# ML estimates for known or invented materials (not calculations)

[ML-r2SCAN+rVV10 with HSE06 band edges] tetragonal RbAgO(101)/tetragonal MgGeAs2(001) junction: barrier height for holes going from RbAgO to MgGeAs2 = -1.02 eV